Output of a DFT surrogate for materials that may not exist (not calculations)

With ML-DFT-r2SCAN, we obtain for the (40-1) surface of Be2Ge2As3P in C2 a surface energy γ of 1.0 J m⁻².

With ML-r2SCAN+U, we obtain for the Pb3Fe10SnO20 (131) surface in C2/m a surface energy γ of 0.9 J m⁻².

With ML-DFT-r2SCAN, we obtain for the (010) surface of Ag2CdGeS4 in Pmn21 a surface energy γ of 0.2 J m⁻².

Calculations on the lanthanum(III) molybdate (010) surface in C2/c with ML-DFT-r2SCAN yield a surface energy γ of 0.4 J m⁻².